CrSc4Ga15 [P4/mmm] | ML-r2SCAN | colour CIELAB (L*) 86.2
Ba2PdGa4Ge3 [P-4m2] | ML-r2SCAN | colour CIELAB (L*) 80.0
PtAu2Sc6 [P-31m] | ML-r²SCAN+rVV10 | colour CIELAB (L*) 77.2
tetragonal LaCoSn [P4/nmm, #129] | ML-r2SCAN | colour CIELAB (L*) 72.5
NdScZn2Ag6 [P21/m] | ML-r2SCAN | colour CIELAB (L*) 81.9
orthorhombic MoPtAl [Imma, #74] | ML-r2SCAN | colour CIELAB (L*) 79.2
trigonal YLaCu₂Si₂ [P3̄m1, #164] | ML-r2SCAN | colour CIELAB (L*) 70.8
hexagonal Y₄SnGeN₂ [P6̄m2, #187] | ML-r2SCAN | colour CIELAB (L*) 76.8